# A fitted model's guesses

[ML-r2SCAN+rVV10] Zn2MnTe3 (#156), temperature: 300: direction-averaged phonon thermal conductivity of the isotopically pure crystal at 300 K from the Boltzmann transport equation with r2SCAN = 10.6 W m⁻¹ K⁻¹
[ML-r2SCAN meta-GGA] Zn3CrN4 (Pmn21): direction-averaged phonon thermal conductivity of the isotopically pure crystal at 300 K from the Boltzmann transport equation with r2SCAN = 28.8 W m⁻¹ K⁻¹
[ML-r2SCAN meta-GGA] BiGaTe (P-1), at 300 K: κL (isotopically pure) = 2.15 W m⁻¹ K⁻¹
[ML-r2SCAN+rVV10] KGaS2 (potassium gallium disulfide) (#115), T = 300 K: κL (isotopically pure) = 4.9 W m⁻¹ K⁻¹
[ML-r2SCAN+D4] Ca3UP4 (#13), temperature: 300: direction-averaged phonon thermal conductivity of the isotopically pure crystal at 300 K from the Boltzmann transport equation with r2SCAN = 7.2 W m⁻¹ K⁻¹
[ML-r2SCAN meta-GGA] BaSrBe4N4 (P4/mmm), at 300 K: κL (isotopically pure) = 12.2 W m⁻¹ K⁻¹
[ML-r2SCAN+U] InAlCrF6 (#5), T = 300 K: κL (isotopically pure) = 0.85 W m⁻¹ K⁻¹
[ML-r2SCAN meta-GGA] Cu4MgCdGe2O8 (#14), temperature: 300: direction-averaged phonon thermal conductivity of the isotopically pure crystal at 300 K from the Boltzmann transport equation with r2SCAN = 7.3 W m⁻¹ K⁻¹